Estimated by a model fitted to DFT

According to ML-estimated r²SCAN+rVV10, SrTl(111)/GeS(100) (remark: this method failed a lab check: work of separation) has an interfacial work of separation of 0.87 J/m2.

At the ML-estimated r²SCAN+rVV10 level, Pd(001) on RhSi(001) (FeSi structure) (remark: this method has passed no lab check, and failed one on pairs that react) shows an interfacial work of separation of 3.54 J/m2.

According to ML-estimated r²SCAN+rVV10, MoSi<sub>2</sub>(001)/Sr<sub>3</sub>GeO(010) (remark: this method failed a lab check: work of separation) has an interfacial work of separation of 1.82 J/m2.

At the ML-estimated r²SCAN+rVV10 level, V<sub>3</sub>Si(100)/Nb(100) shows an interfacial work of separation of 4.66 J/m2.

According to ML-estimated r²SCAN+rVV10, HoMg(100)/Co<sub>2</sub>FeSi(110) has an interfacial work of separation of 3.09 J/m2.

According to ML-estimated r²SCAN+rVV10, TiO<sub>2</sub>(100) (P4<sub>2</sub>/mnm)/CsAu(100) has an interfacial work of separation of 0.48 J/m2.

At the ML-estimated r²SCAN+rVV10 level, Fm-3m SrSe(100) on Fm-3m KI(100) shows an interfacial work of separation of 0.23 J/m2.

According to ML-estimated r²SCAN+rVV10, α-W(111)/CuAl<sub>2</sub>(101) has an interfacial work of separation of 4.25 J/m2.